Predictions of a model fitted to DFT (not simulated directly).

an ML model of the study of a defect (r2SCAN+rVV10, against HSE06's band edges) run on Ge1 P2 Se4 (R-3m), germanium-site aluminum (Al_Ge) (remark: further charges may be stable) finished: ΔHf of the defect at EF = E_VBM + Eg/2 in its most favorable growth limit = 0.24 eV